Rough figures, taken from calculations and perturbed at random

## α-Al2O3, F replacing O paired with an Al vacancy (FO–VAl)
approximate DFT-HSE06 results
remark: the host may rearrange around F_O–v_Al(+1)
transition level above valence band (+1/0): 1.13 eV